Estimates for ideal, clean interfaces

NiGe (001) [Pnma]/BaTe (100) [Fm-3m] interface
functional: estimated r2SCAN+rVV10
remark: this method failed a lab check: work of separation
work of separation per unit area: 0.74 J m⁻²